BaCu2Si2H8Se7 (P21/c) | ML-r²SCAN+rVV10 | estimated lowest direct bandgap: 2.32 eV
monoclinic Li$_{3}$(HSeO$_{4}$)(SeO$_{4}$) (P2$_{1}$/m, No. 11) | ML-r2SCAN | estimated lowest direct bandgap: 4.69 eV